Estimates, from a fitted model

For each compound: ML-estimated band gap [eV]; ML-estimated enthalpy of formation from the elements [eV per atom]; ML-estimated Debye characteristic temperature [K]
Ni2MnO3 | 3.3, -1.5, 548
CaSbO2Br | 3.6, -2.2, 241
CsZn2BBr2O3 | 6.0, -2.0, 194
CsSmHgTe3 | 1.7, -1.1, 128
Sr0.94Ca0.06Ta2N4 | 1.4, -1.3, 452
MgCdHg2S4 | 2.0, -0.70, 196
Eu3Al2As4 (Pnnm) | 0.77, -1.2, 257
LiScTe2 (R-3m, No. 166) | 1.2, -1.4, 232
Rb2Ge(AsS3)2 | 2.2, -0.69, 193
Ca2Mg(BO3)2 | 7.4, -3.2, 605
PrV2BiSe8 | 0.59, -0.9, 190
Cs1.8K0.2MgSn3Se8 | 1.9, -0.9, 151
Cs0.74Rb0.26InSn2Se6 | 1.8, -0.69, 154
TlBiO3 | 1.9, -1.0, 237
K2Cd(SO3)2 | 5.3, -1.8, 304
Rb3TbMg3P2S11 | 3.3, -1.4, 247